ML estimates for real and hypothetical materials

1. Cr6In2Ni21Ir3 in I4mm, (103) surface: ML-r2SCAN work function 4.55 eV
2. Nb5BeC2 in Immm, (010) surface: ML-r2SCAN work function 3.55 eV
3. Ni3Ag8 in R-3, (01-11) surface: ML-r²SCAN+rVV10 work function 4.50 eV
4. HfTi₂N(101̄3) slab in P6₃/mmc: ML-r2SCAN work function 3.98 eV
5. W₂FeAl(1 1 0) slab in Fm3̄m: ML-r2SCAN work function 4.80 eV
6. Pd₁₃Si₂(0 1 1̄) slab in P1̄: ML-RPBE work function 4.77 eV
7. LiRh5Mn4 in P-1, (122) surface: ML-r2SCAN work function 4.36 eV
8. Sr₆Au₅Bi(0 2 1) slab in Cmmm: ML-r2SCAN work function 2.64 eV